A fitted model's guesses for known or invented materials

ML-r2SCAN run on BO3Sc (P21), (10-3) surface finished: E_surf = 0.95 J/m²
ML-r2SCAN run on 44.2ZrO2-22.7Bi2O3-33.1SrO glass (mol%) (remark: a learned potential made the glass) finished: low-frequency dielectric constant = 19.6
ML-r2SCAN+U run on F6MgNa2Ni (P21/c) finished: electron band mass = 26.8 m0
ML-r2SCAN with HSE06 band edges run on wurtzite-stannite Cu2HgS4Si, lithium-on-mercury substitution (remark: further charges may be stable) finished: ε(0/-1) − Ev = 0.06 eV
ML-r2SCAN run on CuGe2 (I4/mcm) finished: predicted band gap = 0.00 eV
ML-r2SCAN run on Ag2HfMgO4 (Fddd) finished: electron band mass = 0.50 m0
ML-r2SCAN run on Cu4NiSr (Cmcm) finished: predicted band gap = 0.00 eV
ML-r2SCAN+rVV10 run on As2C4Ca3Li32O26 (P-1) finished: electron band mass = 1.26 m0